All results below come from a machine-learned surrogate that estimates what the named method would give; none is a calculation or measurement. Some random noise has been added.

Note that the ML-predicted r²SCAN+rVV10 interfacial work of separation (both surfaces relaxed, impurity retained by the one that binds it more strongly) for the Mg (0001)-on-rock salt-structured TiN (001) interface carrying S at an areal density of 8.1 nm^-2 (remark: this method has passed no lab check, and failed one on pairs that react) is 0.7 J/m².
Property: binding energy (positive if they attract) (between neutral defects); system: the P–La complex (P(Ge)–La(Si)) in zinc blende Si₀.₅Ge₀.₅ (alloy with ordered site occupancy); ML-predicted HSE06 hybrid DFT value: 2.28 eV.
We consider the Au_i defect at the ZrGe/SiGe (001) interface (remark: an idealized interface), for which the ML-predicted r2SCAN meta-GGA solute segregation energy (energy with the dopant at its preferred interface site less that with it in the semiconductor) is -2.6 eV.
The value we adopt for the ML-predicted r²SCAN+rVV10 relaxed film-substrate work of separation of a film of Sc (0001) on TaN-ended TaN (0001) (ε-TaN type) with B at a dose of 1.1e15 cm^-2 at the interface (remark: this method has passed no lab check, and failed one on pairs that react) is 3.51 J/m².
Here the binding energy (positive if they attract) (between neutral defects) for a complex of a vanadium interstitial defect and gold at a substitutional site in diamond (carbon) is given by ML-predicted HSE06 hybrid DFT as 4.09 eV.
This section concerns interstitial Zn at the Si (001) face beneath a layer of Ga (remark: an idealized interface), whose interfacial dopant segregation energy in ML-predicted r2SCAN meta-GGA is -2.0 eV.
The predicted dopant segregation energy (positive if the dopant prefers the semiconductor interior to every interface site) for an extra Na atom between lattice sites sitting between the TaB$_2$ (AlB2 type) film and the Si (001) surface (remark: an idealized interface), using ML-predicted r2SCAN meta-GGA, is -1.6 eV.
For a system consisting of Au (111) on Ti-ended 211 MAX-structured Ti$_2$SC (0001) with 1.1e15 atoms/cm² of F between them (remark: this method has passed no lab check, and failed one on pairs that react), the ML-predicted r²SCAN+rVV10 relaxed work of separation (impurity left on the energetically preferred surface) is about 0.2 J/m².
For Sb on Ge's site next to interstitial Ru in diamond-cubic Ge (Fd-3m), we find the ML-predicted HSE06 hybrid DFT binding energy (positive if they attract) (between neutral defects) to be about 0.5 eV.
In the ML-predicted HSE06 hybrid DFT description of a tungsten–chromium defect pair (Wᵢ–Crᵢ) in zinc-blende Si₀.₅Ge₀.₅ (F4̄3m, an ordered alloy), the E_bind (neutral pair from neutral constituents, positive if bound) is 0.9 eV.
Checked the ML-predicted r2SCAN meta-GGA interface segregation energy (lowest-energy interface site minus semiconductor bulk site) for substitutional N on the Si site placed at the ScIn$_3$ (relaxed from COD 1539387)-on-Si (001) interface (remark: an idealized interface) and got -3.0 eV.
ML-predicted r2SCAN meta-GGA puts the interface segregation energy for Ge at a site normally held by Si at the interface that Si (111) forms with Pd (remark: an idealized interface) at -0.3 eV.
As for Ba (110) on anti-CdI2-structured Ta$_2$C (01-11) with 2.9 B atoms per square nanometre trapped beneath the film (remark: this method has passed no lab check, and failed one on pairs that react), the relaxed work of separation with ML-predicted r²SCAN+rVV10 comes out at 2.2 J/m².
